ML estimates

Compound & Symmetry & Theory & m$_h$* [m0] \\
\hline
C$_4$Li$_3$NO$_3$ & P2$_1$/c & ML-r2SCAN+rVV10 & 7.5 \\